Surrogate-model predictions

Task: estimate the surrogate r2SCAN+rVV10 result for Sn(100) deposited on PrCd(110).
Answer: work of separation (WoS) 1.68 J/m2

Q: What does surrogate r2SCAN+rVV10 give for SrIn2O4(100) deposited on InGaSb2(100) [zincblende (110)]?
A: The work of separation (WoS) is 1.05 J/m2.

Q: What does surrogate r2SCAN+rVV10 give for Fddd TiSi2(001) on Cmcm ScSi(001)?
A: The work of separation (WoS) is 2.39 J/m2.

Task: estimate the surrogate r2SCAN+rVV10 result for RuAl(111) deposited on Ho(10-10).
Answer: work of separation (WoS) 4.38 J/m2

Task: estimate the surrogate r2SCAN+rVV10 result for Fm-3m LaBi(100) on P2/c ZnWO4(010) (remark: this method failed a lab check: work of separation).
Answer: work of separation (WoS) 1.29 J/m2

Q: What does surrogate r2SCAN+rVV10 give for HoS(100) deposited on ScTaO4(110) (remark: this method failed a lab check: work of separation)?
A: The work of separation (WoS) is 1.22 J/m2.

Task: estimate the surrogate r2SCAN+rVV10 result for LaRu2(111) deposited on Co2MnAl(111).
Answer: work of separation (WoS) 3.51 J/m2

Task: estimate the surrogate r2SCAN+rVV10 result for PtCoO2(0001) deposited on GdVO4(100) (remark: this method failed a lab check: work of separation).
Answer: work of separation (WoS) 1.99 J/m2

Q: What does surrogate r2SCAN+rVV10 give for RuAl(100) deposited on AlGaAs2(100) [zincblende (110)] (remark: this method failed a lab check: work of separation)?
A: The work of separation (WoS) is 4.08 J/m2.

Q: What does surrogate r2SCAN+rVV10 give for K2PtCl4(100) deposited on GdTaO4(010)?
A: The work of separation (WoS) is 0.27 J/m2.

Task: estimate the surrogate r2SCAN+rVV10 result for Ti2O(10-10) deposited on KPrS2(10-14) (remark: this method failed a lab check: work of separation).
Answer: work of separation (WoS) 1.54 J/m2

Q: What does surrogate r2SCAN+rVV10 give for RuO2(100) deposited on PbCl2(001) (remark: this method failed a lab check: work of separation)?
A: The work of separation (WoS) is 0.51 J/m2.